Surrogate-model predictions

## In(101)–YB-terminated YB₂(11−21) interface
surrogate r2SCAN+rVV10 results
remark: this method has passed no lab check, and failed one on pairs that react
work of separation: 1.55 J/m²

## Ag₃AsS₄(010) [Pmn2₁] covered by CaZnF₄(112) [I4₁/a]
surrogate r2SCAN+rVV10 results
work of separation: 0.49 J/m²

## P6/mmm NdGa2(10-12) on P-6m2 NbN(10-10)
surrogate r2SCAN+rVV10 results
work of separation: 2.24 J/m²

## Rb₂Te(110) [Fm-3m] covered by ScSb(100) [Fm-3m]
surrogate r2SCAN+rVV10 results
remark: this method failed a lab check: work of separation
work of separation: 0.4 J/m²

## RbLuO₂(10-14) [R-3m] covered by NaYS₂(0001) [R-3m]
surrogate r2SCAN+rVV10 results
work of separation: 0.77 J/m²

## Ce(001) on SrMoO4(112) (scheelite structure)
surrogate r2SCAN+rVV10 results
remark: this method failed a lab check: a work of adhesion's change between two substrates
work of separation: 2.07 J/m²

## TiO₂(100) [P4₂/mnm] covered by RbPrSe₂(0001) [R-3m]
surrogate r2SCAN+rVV10 results
work of separation: 0.39 J/m²

## Fm-3m NbC(100) on I-42m Cu2CdSiTe4(001)
surrogate r2SCAN+rVV10 results
remark: this method failed a lab check: work of separation
work of separation: 1.01 J/m²